Predictions of a model fitted to DFT for real and hypothetical materials (not calculations)

Calculations on orthorhombic InCo₃Ge₃ in Pnma, orthorhombic with ML-r²SCAN yield an upper limit of the phonon spectrum of 317 cm-1.